According to ML-r2SCAN+SOC, rhombohedral KLi2BiCl6 in #148 has a conduction-electron spin splitting of 0.0 meV.